1. CsRbGd2Te4 in Pbcn: ML-r2SCAN+rVV10 hole effective mass mp* 0.7 m_e
2. AlGa7As8O32 in P1: ML-r2SCAN+rVV10 hole effective mass mp* 18 m_e